A fitted model's guesses

Q: What does ML-r2SCAN+rVV10 give for monoclinic Gd3BiO3(100) with a cubic Ag(111) overlayer (remark: this method failed a lab check)?
A: The ideal work of separation (W_sep) is 1.19 J/m2.

Task: estimate the ML-r2SCAN result for Al2SbSe4 [P4/nnc].
Answer: effective hole mass 1.94 m_0

Q: What does ML-r2SCAN give for LaMg2Ge [P4/mmm]?
A: The formation enthalpy is -0.40 eV atom⁻¹.

Task: estimate the ML-r2SCAN result for CsTa(PO4)2 [P4/mcc].
Answer: effective mass of electrons 1.41 m_0

Task: estimate the ML-r2SCAN+U result for Sr3SN4 [R-3m].
Answer: formation enthalpy -1.06 eV atom⁻¹

Q: What does an ML model of a dielectric-dependent hybrid + SOC give for β-Al0.5In0.5GaO3/β-AlIn0.25Ga0.75O3 on β-Ga2O3(001) (remark: this method failed a lab check)?
A: The CBM of β-AlIn0.25Ga0.75O3 relative to β-Al0.5In0.5GaO3 is 0.58 eV.

Task: estimate the ML-r2SCAN on a learned potential's paths result for Al vacancy diffusion in V4AlC3 [P6_3/mmc] (path: the easiest).
Answer: migration barrier 0.74 eV

Q: What does ML-HSE06 give for CoCN2 [P6_3/mmc]?
A: The high-frequency relative permittivity is 4.95.

Q: What does ML-r2SCAN give for the In4AuB (001) surface [C2/m]?
A: The workfunction is 4.06 eV.

Q: What does ML-r2SCAN+rVV10 give for melt-quenched amorphous 28.8Na2O–48.5SiO2–22.7Al2O3 (mol%) (remark: a learned potential made the glass)?
A: The mass density ρm is 2.45 g/cm³.

Task: estimate the ML-r2SCAN result for the Th3InC2 (20-21) surface [P6_3/mmc].
Answer: surface formation energy 1.07 J/m2

Task: estimate the ML-r2SCAN+rVV10 result for melt-quenched amorphous Ge33Si24Te43 (remark: a learned potential made the glass).
Answer: mass density ρm 4.79 g/cm³